Machine-learning estimates, not calculations

## α-AlAsO4(0001) with a hexagonal Pt2B(0001) overlayer
surrogate r²SCAN+rVV10 results
remark: this method failed a lab check: work of separation
interface separation energy: 1.01 J/m2